Machine-learning estimates, not calculations

Formula & Theory & Remark & Ideal work of separation (W$_{sep}$) [J m⁻²] \\
\hline
film of Ta(111) on AgAlSe$_{2}$(110) & ML-predicted r²SCAN+rVV10 & this method failed a lab check: work of separation & 2.42 \\
film of LuIr$_{2}$(111) on NaRhO$_{2}$(0001) & ML-predicted r²SCAN+rVV10 & this method failed a lab check: work of separation & 1.28 \\
film of PtSn(10-10) on PbClF(001) & ML-predicted r²SCAN+rVV10 & this method failed a lab check: work of separation & 0.31 \\
film of NbIr$_{3}$(111) on Co$_{2}$MnSi(110) & ML-predicted r²SCAN+rVV10 & - & 4.76 \\